Surrogate-model predictions

With surrogate r2SCAN+rVV10, we obtain for Si(100) covered by LaZn(100) (remark: this method failed a lab check: work of separation) an interfacial work of separation of 3.73 J/m2. Calculations on Ta$_2$GaC(0001) covered by DyH$_2$(111) with surrogate r2SCAN+rVV10 yield an interfacial work of separation of 2.7 J/m2. Calculations on BaBr$_2$(101) covered by Se(10$\bar{1}$0) with surrogate r2SCAN+rVV10 yield an interfacial work of separation of 0.23 J/m2. Calculations on Fe$_3$Al(110) covered by CoGe$_2$(111) with surrogate r2SCAN+rVV10 yield an interfacial work of separation of 3.11 J/m2. With surrogate r2SCAN+rVV10, we obtain for InBi(001) covered by LuMg(110) an interfacial work of separation of 1.5 J/m2. Calculations on Cmcm Y3Ge4(001) on I4/mmm Ba4Sb2O(001) with surrogate r2SCAN+rVV10 (remark: this method failed a lab check: work of separation) yield an interfacial work of separation of 1.1 J/m2. Calculations on Cmcm VB(010) on Fd-3m LaPt2(100) with surrogate r2SCAN+rVV10 yield an interfacial work of separation of 3.53 J/m2. Calculations on cubic CdSe(110) covered by GeSe(001) with surrogate r2SCAN+rVV10 yield an interfacial work of separation of 0.29 J/m2. With surrogate r2SCAN+rVV10, we obtain for Sr$_2$ZnN$_2$(001) covered by Ce$_2$N$_2$Se(01$\bar{1}$1) an interfacial work of separation of 0.92 J/m2. Calculations on Pd(110) covered by Ta$_3$Al$_2$C(110) with surrogate r2SCAN+rVV10 yield an interfacial work of separation of 5.34 J/m2. With surrogate r2SCAN+rVV10, we obtain for P21/m TaSe3(001) on F-43m BeSe(110) (remark: this method failed a lab check: work of separation) an interfacial work of separation of 0.35 J/m2. With surrogate r2SCAN+rVV10, we obtain for P4/nmm HfSiS(001) on Pm-3n Nb3Sn(100) an interfacial work of separation of 1.52 J/m2.